Surrogate-model predictions

Within ML-predicted HSE06 hybrid DFT, Al on Zn's site next to Cl on Te's site in ZnTe in F-43m (remark: shallow levels aren't counted) is found to have a (2+/0) charge transition level above the VBM of 1.31 eV.
The Sr-W pair (Sr_{Zr}–W_{Zr}) in m-ZrO2 was studied in surrogate HSE06 hybrid DFT (remark: shallow levels aren't counted), where its (2-/3-) charge transition level above the VBM equals 5.2 eV.